Surrogate-model predictions

Q: What does surrogate HSE06 give for Fe on the Ga sublattice as a nearest neighbour of Al occupying one Ga site in monoclinic Ga2O3 (remark: shallow levels aren't counted)?
A: The position of the +1/0 level above the VBM is 0.67 eV.

Task: estimate the ML-estimated HSE06 result for Sc on Cd's site next to interstitial H in zinc-blende CdTe (remark: shallow levels aren't counted).
Answer: transition level above valence band (+2/0) 0.9 eV

Task: estimate the surrogate HSE06 result for a complex of a Sn atom occupying a C site and an extra, interstitial Cr atom in diamond (remark: shallow levels aren't counted).
Answer: ε(+1/0) referenced to the valence band edge 3.46 eV

Task: estimate the surrogate HSE06 result for the Cr_i defect in the first coordination shell of substitutional Re on the Mo site in bulk 2H-MoS2 (remark: shallow levels aren't counted).
Answer: E(+2/+1) − E_VBM 0.43 eV

Task: estimate the ML-predicted HSE06 result for As on the N sublattice paired with interstitial Be at nearest-neighbour distance in beta-Si3N4 in P63/m (remark: shallow levels aren't counted).
Answer: transition level above valence band (+2/0) 3.19 eV

Task: estimate the estimated HSE06 result for a single S atom replacing O paired with Cl on the O sublattice at nearest-neighbour distance in tetragonal rutile SnO2 (remark: shallow levels aren't counted).
Answer: transition level above valence band (+7/+5) 0.3 eV

Task: estimate the surrogate HSE06 result for a Na interstitial beside interstitial H in Si-I (remark: shallow levels aren't counted).
Answer: transition level for +2/0 relative to the VBM 0.14 eV

Task: estimate the surrogate HSE06 result for chlorine on the selenium site beside an arsenic atom occupying a selenium site in zinc-blende ZnSe (remark: shallow levels aren't counted).
Answer: location of ε(+1/0) above the valence band edge 0.18 eV

Q: What does ML-estimated HSE06 give for a complex of an Al atom occupying a B site and a Co interstitial in bulk hexagonal BN (remark: shallow levels aren't counted)?
A: The thermodynamic 0/-1 level above the valence band is 4.25 eV.

Q: What does ML-predicted HSE06 give for Sn on Zr's site next to interstitial N in monoclinic ZrO2 in P21/c (remark: shallow levels aren't counted)?
A: The -2/-4 level relative to the VBM is 4.54 eV.

Task: estimate the estimated HSE06 result for a vacancy of In next to interstitial F in In0.5Ga0.5As, with In and Ga in alternate (001) planes (the real alloy is mostly random) (remark: shallow levels aren't counted).
Answer: transition level above valence band (0/-1) 0.43 eV

Task: estimate the ML-predicted HSE06 result for a missing In atom paired with an O interstitial in bixbyite In2O3 (remark: shallow levels aren't counted).
Answer: transition level above valence band (+1/0) 1.52 eV

Q: What does estimated HSE06 give for Na on Ge's site next to interstitial K in rutile GeO2 (remark: shallow levels aren't counted)?
A: The ε(0/-1) above the valence band maximum is 1.07 eV.

Task: estimate the ML-HSE06 result for niobium replacing a hafnium atom next to a tellurium atom occupying an oxygen site in monoclinic HfO2 (remark: shallow levels aren't counted).
Answer: position of the 0/-1 level above the VBM 4.29 eV

Q: What does surrogate HSE06 give for a single Sn atom replacing Si adjacent to Sn occupying one Si site in alpha-quartz SiO2 (remark: shallow levels aren't counted)?
A: The (-1/-2) level measured from the valence band maximum is 6.69 eV.

Q: What does surrogate HSE06 give for a vacancy on the O sublattice as a nearest neighbour of an extra C atom between lattice sites in rutile TiO2 in P42/mnm (remark: shallow levels aren't counted)?
A: The position of the +4/+2 level above the VBM is 2.37 eV.

Task: estimate the estimated HSE06 result for Si occupying one La site adjacent to substitutional Si on the La site in hexagonal La2O3 (remark: shallow levels aren't counted).
Answer: ε(+2/0) referenced to the valence band edge 4.44 eV

Task: estimate the surrogate HSE06 result for a nearest-neighbor pair of a Ga_Al substitution and Cu in place of one Al atom in θ-Al2O3 (remark: shallow levels aren't counted).
Answer: ε(-1/-2) referenced to the valence band edge 3.76 eV

Task: estimate the estimated HSE06 result for S at a site normally held by C with substitutional Ge on the C site as its nearest neighbour in 4H-SiC in P63mc (remark: shallow levels aren't counted).
Answer: ε(+1/0) above the valence band maximum 2.77 eV

Q: What does ML-predicted HSE06 give for Nb at a site normally held by Ca adjacent to the W-on-Ca substitution in fluorite CaF2 (remark: shallow levels aren't counted)?
A: The E(-1/-2) − E_VBM is 8.6 eV.

Task: estimate the ML-estimated HSE06 result for the nearest-neighbour configuration of one Zn atom in place of a host Al atom and a single N interstitial in wurtzite AlN in P63mc (remark: shallow levels aren't counted).
Answer: ε(-2/-4) above the valence band maximum 5.42 eV

Q: What does ML-predicted HSE06 give for the 1NN complex of C on the Ga sublattice with Si on the N sublattice in wurtzite GaN in P63mc (remark: shallow levels aren't counted)?
A: The +1/0 level relative to the VBM is 1.17 eV.

Q: What does ML-predicted HSE06 give for the first-neighbour pair formed by the Hf vacancy and the Mg_Hf substitutional defect in HfSiO4 in I41/amd (remark: shallow levels aren't counted)?
A: The ε(-4/-6) above the valence band maximum is 2.81 eV.

Task: estimate the surrogate HSE06 result for the nearest-neighbour configuration of Li on the Ga sublattice and the Sr_Ga substitutional defect in zinc-blende GaSb (remark: shallow levels aren't counted).
Answer: -2/-3 ionization level above the VBM 0.35 eV

Task: estimate the ML-HSE06 result for the Ag-on-Ge substitution and P on the Ge sublattice on neighbouring sites in zinc-blende SiGe (an ordered alloy) (remark: shallow levels aren't counted).
Answer: transition level above valence band (+1/0) 0.13 eV

Q: What does ML-estimated HSE06 give for the 1NN complex of Ge on the Be sublattice with Cr at an interstitial site in wurtzite BeO in P63mc (remark: shallow levels aren't counted)?
A: The thermodynamic charge transition level (+3/+2) from the valence band is 3.66 eV.

Q: What does ML-predicted HSE06 give for the Ti-on-Zr substitution paired with Cu at a site normally held by Zr at nearest-neighbour distance in zircon-type ZrSiO4 (remark: shallow levels aren't counted)?
A: The -3/-4 level relative to the VBM is 4.89 eV.

Task: estimate the ML-estimated HSE06 result for the Mg_Sn-Li_i complex in α-SnO in P4/nmm (remark: shallow levels aren't counted).
Answer: (+1/-1) level measured from the valence band maximum 0.19 eV

Q: What does estimated HSE06 give for Ga at a site normally held by As and one F atom in an interstitial position side by side in ZB GaAs (remark: shallow levels aren't counted)?
A: The -2/-3 ionization level above the VBM is 1.26 eV.

Q: What does ML-predicted HSE06 give for a complex of a single In atom replacing Y and a single Mg atom replacing Y at nearest-neighbour separation in bixbyite Y2O3 (remark: shallow levels aren't counted)?
A: The transition level above valence band (+1/0) is 0.91 eV.

Task: estimate the ML-HSE06 result for one Na atom in place of a host Ga atom with a single Mg atom replacing Ga as its nearest neighbour in InGaZnO4 in P2/m (an ordered alloy) (remark: shallow levels aren't counted).
Answer: transition level above valence band (-1/-2) 1.17 eV

Task: estimate the surrogate hybrid DFT (HSE06) result for vanadium (V, which isn't a vacancy) on Ge's site next to a vacancy of Ge in diamond-cubic Ge in Fd-3m (remark: shallow levels aren't counted).
Answer: (3−/2−) CTL above the VBM 0.48 eV